# Surrogate-model predictions for materials that may not exist (not first-principles results)

Ta2NbAl3O12 (I41/amd, tetragonal) by ML-DFT (r2SCAN) -> formation energy -3.1 eV/atom
BaWO4 (001) contacted by NbGa3 (101) by ML-r2SCAN+rVV10 with HSE06 band edges (remark: this method failed a lab check) -> electron barrier 1.4 eV
Fe (110) in contact with ZrO2 (101) (tetragonal zirconia structure) by ML-r2SCAN+rVV10 (remark: this method failed a lab check) -> work of separation 1.7 J/m²
cesium tungstate (C2, monoclinic) by ML-DFT (r2SCAN) (remark: without LO-TO splitting) -> highest zone-center phonon frequency 922 cm-1
WSi12As6 (R-3) by ML-DFT (r2SCAN) -> shear modulus 27 GPa
ZrIr2 on a Ga2AsSb (110) substrate by ML-DFT (r2SCAN) -> interface energy 0.7 J/m²
C10H8Br2CdI2Te2 (P21/c, monoclinic) by ML-r2SCAN+rVV10 -> mean electron effective mass 2.3 m_e
Gd2In2SnGe2Rh4 (P1, triclinic) by ML-DFT (r2SCAN) -> shear modulus 47 GPa